# Predictions of a model fitted to DFT for real and hypothetical materials (not calculations)

At the ML-HSE06 level, the Na_Ca defect in CaZrGeO₅ in P-1 (remark: further charges may be stable) shows a (0/-1) defect level above the top of the valence band of 1.02 eV.
According to ML-r2SCAN with HSE06 band edges, the Oᵢ defect in calcium indium oxide (CaIn₂O₄) in Pnma (remark: further charges may be stable) has a (0/-1) defect level above the top of the valence band of 2.65 eV.
At the ML-DD-RSH-CAM level, the O_F defect in palladium(IV) fluoride (PdF₄) in Fdd2 (remark: further charges may be stable) shows a (0/-1) defect level above the top of the valence band of 4.36 eV.
According to ML-HSE06, Li on Zn's site in Mn2ZnGeS4 in I-4 (remark: further charges may be stable) has a (0/-1) defect level above the top of the valence band of 0.19 eV.
According to ML-r2SCAN+rVV10 with HSE06 band edges, the N_Se defect in NaDySe₂ in R-3m (remark: further charges may be stable; 4f levels left out) has a (0/-1) defect level above the top of the valence band of 0.33 eV.
According to ML-HSE06, N on O's site in Mg2ZnO3 in P-3m1 (remark: further charges may be stable) has a (0/-1) defect level above the top of the valence band of 1.81 eV.
At the ML-r2SCAN with HSE06 band edges level, the N_O defect in cesium vanadium trioxide (CsVO₃) in R3c (remark: further charges may be stable) shows a (0/-1) defect level above the top of the valence band of 2.38 eV.
At the ML-PBE0 level, Li on Mg's site in MgS in P63mc (remark: further charges may be stable) shows a (0/-1) defect level above the top of the valence band of 1.23 eV.
According to ML-DD-RSH-CAM, the V_S defect in MgBi₂S₄ in Pnma (remark: further charges may be stable) has a (0/-1) defect level above the top of the valence band of 2.01 eV.
According to ML-DD-RSH-CAM, the V_Se defect in BaGe₅Se₆S in Immm (remark: further charges may be stable) has a (0/-1) defect level above the top of the valence band of 0.89 eV.
According to ML-HSE06, C on As's site in BaAs2 in P21/c (remark: further charges may be stable) has a (0/-1) defect level above the top of the valence band of 0.56 eV.
According to ML-r2SCAN with HSE06 band edges, interstitial P in CaP2O6 in P-31m (remark: further charges may be stable) has a (0/-1) defect level above the top of the valence band of 5.48 eV.
According to ML-HSE06, N on Sn's site in Mg2SnAs2Se in I-4m2 (remark: further charges may be stable) has a (0/-1) defect level above the top of the valence band of 1.11 eV.
According to ML-HSE06, the F_O defect in CsAc(CO₃)₂ in Pmmn (remark: further charges may be stable) has a (0/-1) defect level above the top of the valence band of 3.75 eV.
According to ML-r2SCAN+rVV10 with HSE06 band edges, the V_Al defect in ordered Ga₀.₈Al₀.₂As in R3m (remark: further charges may be stable) has a (0/-1) defect level above the top of the valence band of 0.32 eV.
At the ML-r2SCAN with HSE06 band edges level, the W_Sb defect in Rb₃SbO₃ in I-43m (remark: further charges may be stable) shows a (0/-1) defect level above the top of the valence band of 3.85 eV.